Estimates, from a fitted model

For each compound: ML-estimated band gap [eV]; ML-estimated room-temperature thermal conductivity [W/(m K)]; ML-estimated melting point [K]; ML-estimated Young's modulus [GPa]
CrCN$_{2}$Cl: 2.1 5.7 990 60
Ag$_{2}$Mg$_{0.3}$Cd$_{0.7}$SnSe$_{3}$S: 1.4 0.447 1100 36.9
Ba$_{0.97}$Sr$_{0.03}$LiF$_{3}$: 10.1 3.01 1200 106
Nb$_{3}$Ba$_{2}$AgO$_{10}$: 3.2 1.24 1600 150
Ti$_{0.95}$Ge$_{0.05}$Se$_{2}$: 0.08 3.17 1400 54
KYAs2O7: 5.0 2.28 1400 72
AgBr$_{0.9}$Cl$_{0.1}$: 2.6 0.57 690 22.8
In$_{0.54}$Ga$_{0.46}$As: 0.75 9.5 1200 86